Throughout this document, values are a machine-learned model's estimates of what the named functional would produce, not calculations or measurements. Some random noise has been added.

When Zr(0001) bonded to Sc2O3(110) (bixbyite structure) with Cl at 5.1 atoms per nm² in between (remark: this method failed a lab check: a work of adhesion's change between two substrates) is treated with ML-predicted r2SCAN+rVV10, the relaxed separation energy per unit area is 0.9 J/m².
The ML-predicted r2SCAN+rVV10 value of the work of adhesion (energy per area to part the interface into relaxed surfaces, leaving the impurity where the energy is lower) for the interface between Hf(0001) and Pd2Si(11-21) (Fe2P structure) containing Cr at a coverage of 1 ML (remark: this method has passed no lab check, and failed one on pairs that react) is 3.80 J/m².
For a single Sb atom replacing O paired with a single Cu interstitial at nearest-neighbour distance in hafnon, HfSiO4, the pair binding energy (energy of the isolated neutral defects minus that of the neutral pair) at the ML-predicted HSE06 level of theory is 3.95 eV.
With exchange and correlation described by ML-predicted r2SCAN+rVV10, the separation energy per unit area (after relaxation, impurity kept on the side that minimizes the energy) for fluorite-type CoSi2(110) covered first with O at an areal density of 10.0 nm^-2 and then with Sn(100) (remark: this method has passed no lab check, and failed one on pairs that react) is 0.72 J/m2.
The ML-predicted HSE06 total binding energy (fully separated minus clustered, neutral charge states throughout) for a vacancy with one S and three Sn on neighbouring lattice sites in germanium is 4.2 eV.
Q: What is the ML-predicted r2SCAN interface segregation energy (referenced to the dopant inside the semiconductor, negative if the best interface site attracts it) for the N_i defect placed at the LaNi3-on-Si(111) interface (remark: an idealized interface)? A: -1.8 eV.
Method: ML-predicted r2SCAN; property: segregation energy per dopant atom; structure: the Cl_i defect where Pt2Ge meets Ge(001) (remark: an idealized interface); value: -1.5 eV.
If ML-predicted r2SCAN is used for the Mg_Ge substitutional defect at the interface of Hf5Si3 on Ge(001) (remark: an idealized interface), the resulting segregation energy (negative when the best interface site is more stable than a site inside the semiconductor) is -2.0 eV.
We report the ML-predicted HSE06 neutral-interstitial binding energy for a vacancy with three Be on neighbouring lattice sites in germanium with an interstitial Mo atom attached as about 2.4 eV.
Within ML-predicted r2SCAN, the work of separation (relaxed, with the impurity staying on whichever surface gives the lower energy) for Cu(001) on Sr-ended SrMoO3(001) (cubic perovskite structure) with N at 0.62 monolayer coverage between them (remark: not checked against measurements) comes to about 0.0 J/m2.
In ML-predicted r2SCAN, the relaxed film-substrate work of separation associated with the Sn(100)/Ti-ended Mn5Si3-type Ti5Si3(0001) stack with 5.6 atoms of H per square nanometre between the layers (remark: not checked against measurements) is 1.4 J/m².
Checked the ML-predicted HSE06 pairing energy (isolated neutral defects minus neutral pair, positive if bound) for P substituting for Ga and a single Mn atom replacing In side by side in crystalline InGaZnO4, with Ga and Zn ordered in rows and got 0.4 eV.
